These calculated values have been blurred a little, so none is exact

m-hafnium(IV) oxide, pair made of a Ba-on-Hf substitution and a missing O atom; approximate hybrid DFT (HSE06); acceptor ionization energy (-/0) 4.42 eV